According to ML-r2SCAN+D3, amorphous Sb0.48As0.32Ge0.14Si0.06 (remark: a learned potential made the glass) has a formation energy of 0.02 eV/atom.
At the ML-r2SCAN level, TaIr3 on AlGaN2(10-10) shows an interface energy of 2.48 J/m².
At the ML-r2SCAN+rVV10 level, Re(0001) deposited on Ge(110) (remark: this method failed a lab check) shows a work of separation of 3.17 J/m².
At the ML-r2SCAN+rVV10 level, amorphous Si45H43N6O6 at 1.809 g/cm³ (remark: a learned potential made the glass) shows a Young's modulus of 44.0 GPa.
At the ML-r2SCAN+rVV10 level, amorphous tungsten tantalum oxynitride (W0.81Ta0.19O1.483N0.948) (remark: a learned potential made the glass) shows a Young's modulus of 97 GPa.
According to ML-r2SCAN+rVV10, 1L-GeS/Pt(100) has a unrelaxed work of separation of 3.13 J/m².
According to ML-r2SCAN, NiP3 deposited on Ge(110) has an interface energy of 0.74 J/m².
At the ML-HSE06 level, C6H9TlO8 (P21) shows an estimated band gap of 5.40 eV.
According to ML-r2SCAN, amorphous Si0.52La0.42Ta0.06Ox (remark: a learned potential made the glass) has an estimated gap with tail states of 4.45 eV.
At the ML-r2SCAN with HSE06 band edges level, a native N interstitial in Al7N8Sc (Cm) (remark: further charges may be stable) shows a transition level above valence band (+1/0) of 1.96 eV.
According to ML-r2SCAN with HSE06 band edges, YSb deposited on diamond(111) (remark: this method failed a lab check) has an electron barrier of 4.02 eV.
According to ML-r2SCAN+rVV10, 1L-HfSe2/Al(111) has a unrelaxed work of separation of 0.49 J/m².